{"compound": "MgIn15CuAg3", "space_group": "Pmc21", "system": "(010) slab", "method": "ML-r²SCAN", "work function φ [eV]": 4.06}
{"compound": "Co10Ni5Ru3Rh18", "space_group": "C2/c", "method": "ML-r²SCAN", "free-carrier plasma frequency [eV]": 3.65}
{"compound": "MnTi2Te4", "space_group": "C2/m", "method": "ML-PBEsol", "G-modulus [GPa]": 33.4}
{"compound": "TaCo2", "space_group": "P6/mmm", "system": "neutral Co vacancy, Co-rich", "method": "ML-r²SCAN", "formation energy [eV]": 1.77}
{"compound": "RaBaPt", "space_group": "P3m1", "method": "ML-r²SCAN+rVV10", "bulk modulus B0 [GPa]": 14.9}
{"compound": "Fm-3m InTe(100)/P21/c TaON(100) interface", "method": "ML-r²SCAN+rVV10", "remark": "this method failed a lab check", "work of interfacial separation [J m-2]": 0.58}
{"compound": "LaY0.5Al0.5O3/K0.5Ag0.5Ta0.5Nb0.5O3 interface, coherently strained to (001)-oriented KNbO3", "method": "an ML model of a dielectric-dependent hybrid with spin–orbit coupling", "remark": "this method failed a lab check", "band offset CBM(K0.5Ag0.5Ta0.5Nb0.5O3) − CBM(LaAl0.5Y0.5O3) [eV]": -3.33}
{"compound": "AlGaN2(000-1) covered by YAg", "method": "ML-r²SCAN with HSE06 band edges", "remark": "this method failed a lab check", "Schottky barrier Φn [eV]": 1.61}
{"compound": "film of crystalline Ru3MoN4 on a-Al2O3", "method": "ML-r²SCAN", "remark": "a learned potential made the glass", "unrelaxed W_sep [J m-2]": 1.43}
{"compound": "ZnAg2F8", "space_group": "I422", "method": "ML-r²SCAN", "low-frequency dielectric constant": 5.85}
{"compound": "SrMg2S3", "space_group": "P-3m1", "method": "ML-r²SCAN", "isotropic average of the lattice thermal conductivity tensor at room temperature without isotopic disorder (phonon Boltzmann equation, r2SCAN meta-GGA) [W/(m K)]": 3.7}
{"compound": "ScRh4In3", "space_group": "I4/mmm", "system": "(110) slab", "method": "an ML model of the study of adsorption in HSE06+D4 (starting from r²SCAN's structures)", "HSE06+D4 adsorption energy of hydrogen [eV]": -0.85}
{"compound": "MoHfO4", "space_group": "Cmmm", "method": "ML-r²SCAN, with HSE06's ε∞", "low-frequency dielectric constant": 27.4}
{"compound": "Zn(0001)–lithium niobate-structured LiNbO3(11−20) interface", "method": "ML-r²SCAN+rVV10 with HSE06 band edges", "Schottky barrier Φn [eV]": 0.55}
{"compound": "Y3Ti4Fe3O17", "space_group": "P63", "method": "ML-DD-r²SCANH with spin-orbit coupling", "predicted VBM–CBM gap [eV]": 3.83}
{"compound": "AlSb0.4375As0.5625/Ge0.625Si0.375 interface, coherently strained to (110)-oriented Ge", "method": "ML-HSE06 with spin–orbit coupling", "remark": "this method failed a lab check", "band offset CBM(Si0.375Ge0.625) − CBM(AlAs0.5625Sb0.4375) [eV]": 0.20}
{"compound": "amorphous B51Sr44N5 oxide", "method": "ML-r²SCAN with HSE06's shift", "remark": "a learned potential made the glass; this method failed a lab check", "predicted Tauc band gap [eV]": 5.69}
{"compound": "ZrTeS homobilayer", "method": "ML-r²SCAN+rVV10", "remark": "this method failed a lab check", "interlayer separation energy [J m-2]": 0.283}
{"compound": "Nb3HC2Te", "space_group": "P-3m1", "system": "(01-13) slab", "method": "ML-r²SCAN", "work function φ [eV]": 4.09}
{"compound": "Bi2Al4O9", "space_group": "Pbam", "system": "Zr on Bi's site", "method": "ML-r²SCAN with HSE06 band edges", "remark": "further charges may be stable", "transition level ε(0/+) measured from the VBM [eV]": 3.16}
{"compound": "PrZrN2", "space_group": "R-3m", "method": "ML-r²SCAN", "direction-averaged coefficient of linear thermal expansion (CLTE) at room temperature [10⁻⁶/K]": 7.9}
{"compound": "TmOBr", "space_group": "R-3m", "system": "(10-17) surface, from the bulk band edges", "method": "ML-HSE06", "remark": "4f levels left out", "ionization potential [eV]": 7.41}
{"compound": "potassium oxopentachloromolybdate(V)", "space_group": "Pnma", "method": "ML-r²SCAN+U+rVV10", "valence-band hole effective mass [m₀]": 15.9}
{"compound": "SrCaTi2Ge2O10", "space_group": "P21", "method": "ML-r²SCAN", "valence-band hole effective mass [m₀]": 4.2}
{"compound": "Pnma LaAsTe(001)/I-42d AgGaSe2(101) interface", "method": "ML-r²SCAN+rVV10 with HSE06 band edges", "band offset VBM(LaAsTe) − VBM(AgGaSe2) [eV]": 0.91}
{"compound": "film of crystalline TaZr on a-Al2O3", "method": "ML-r²SCAN", "remark": "a learned potential made the glass", "unrelaxed W_sep [J m-2]": 3.73}
{"compound": "Bi0.5La0.5InO3/Ag0.5K0.5NbO3 interface, coherently strained to (001)-oriented SrTiO3", "method": "an ML model of a dielectric-dependent hybrid with spin–orbit coupling", "remark": "this method failed a lab check", "band offset CBM(K0.5Ag0.5NbO3) − CBM(La0.5Bi0.5InO3) [eV]": -1.80}
{"compound": "Rb3AuSn4", "space_group": "Pmmn", "method": "ML-HSE06", "predicted VBM–CBM gap [eV]": 0.91}
{"compound": "Lu2Te3", "space_group": "Fddd", "system": "Te migration by the vacancy mechanism, charge: -2, path: the easiest", "method": "ML-HSE06 on a learned potential's paths", "activation energy for migration [eV]": 1.87}
{"compound": "In0.75Al0.1875Ga0.0625As/In0.1875Al0.0625Ga0.75Sb on In0.5625Al0.4375P(110)", "method": "ML-HSE06 with spin–orbit coupling", "remark": "this method failed a lab check", "band offset VBM(In0.75Al0.1875Ga0.0625As) − VBM(In0.1875Al0.0625Ga0.75Sb) [eV]": -0.99}
{"compound": "CaMg3SiN4", "space_group": "I41/a", "system": "C incorporated on the N sublattice", "method": "ML-r²SCAN with HSE06 band edges", "remark": "further charges may be stable", "transition level ε(-/0) measured from the VBM [eV]": 1.69}
{"compound": "YTi6In4", "space_group": "R-3m", "method": "ML-r²SCAN", "bulk modulus B0 [GPa]": 89}